Estimated by a model fitted to DFT

Within surrogate r²SCAN+rVV10, Cu₂HgSiTe₄(110) [I4̄2m] on a SrS₂(112) [I4/mcm] substrate is found to have a work of separation per unit area of 0.81 J/m2. Within surrogate r²SCAN+rVV10, ZrB₂(0001) [P6/mmm] on an YGa₂(0001) [P6/mmm] substrate is found to have a work of separation per unit area of 4.2 J/m2. P21/c Pt5Se4(001) on I41/amd YSi2(001) was studied in surrogate r²SCAN+rVV10, where its work of separation per unit area equals 1.54 J/m2. AuSn(0001) [P6₃/mmc] on a TbZn(111) [Pm3̄m] substrate was studied in surrogate r²SCAN+rVV10, where its work of separation per unit area equals 3.1 J/m2. Within surrogate r²SCAN+rVV10, Ta(100) [Im3̄m] on a NbRu(101) [P4/mmm] substrate is found to have a work of separation per unit area of 4.59 J/m2. ZrW₂(111) [Fd3̄m] on a NaI(100) [Fm3̄m] substrate was studied in surrogate r²SCAN+rVV10 (remark: this method failed a lab check: work of separation), where its work of separation per unit area equals 0.84 J/m2. Within surrogate r²SCAN+rVV10, Co(101̄0) [P6₃/mmc] on a LaCd(100) [Pm3̄m] substrate is found to have a work of separation per unit area of 3.65 J/m2. SrRuO₃(010) [Pnma] on an YSi₂(001) [I4₁/amd] substrate was studied in surrogate r²SCAN+rVV10, where its work of separation per unit area equals 3.16 J/m2. Rh(111) [Fm3̄m] on a TbZn(100) [Pm3̄m] substrate was studied in surrogate r²SCAN+rVV10, where its work of separation per unit area equals 4.57 J/m2. Im-3m Fe(110) on R-3m Ba2NF(10-14) was studied in surrogate r²SCAN+rVV10 (remark: this method failed a lab check: work of separation), where its work of separation per unit area equals 0.97 J/m2. LaOBr(001) [P4/nmm] on a Ba₃As₂O₈(0001) [R3̄m] substrate was studied in surrogate r²SCAN+rVV10, where its work of separation per unit area equals 0.23 J/m2. a film of NiAl(110) on MgTiO₃(101̄4) was studied in surrogate r²SCAN+rVV10 (remark: this method failed a lab check: a work of adhesion's change between two substrates), where its interface separation energy equals 1.19 J/m2.